Predictions of a model fitted to DFT for real and hypothetical materials.

With ML-HSEsol, we obtain for Zn5Cr4Ga6O20 in P2/c, no. 13 a ΔHf of -2.0 eV per atom.
With ML-r²SCAN+rVV10, we obtain for CaPt2GaGe in P4/nmm, no. 129 a ΔHf of -0.9 eV per atom.
Calculations on Na3LaSe3 in Pmn21 with ML-r²SCAN+rVV10 yield a ΔHf of -1.7 eV per atom.
With ML-r²SCAN, we obtain for LaCo5Ge3 in Cmcm, no. 63 a ΔHf of -0.3 eV per atom.
Calculations on Gd3Y3Al9Ag2 in R-3m, no. 166 with ML-r²SCAN yield a ΔHf of -0.5 eV per atom.
With ML-r²SCAN+rVV10, we obtain for Tl5LaTe4 in C2/m, no. 12 a ΔHf of -0.7 eV per atom.
Calculations on KAu2I2BrO6 in C2/m, no. 12 with ML-r²SCAN yield a ΔHf of -0.4 eV per atom.
With ML-r²SCAN, we obtain for BaCaZnN2 in P-4m2, no. 115 a ΔHf of -0.7 eV per atom.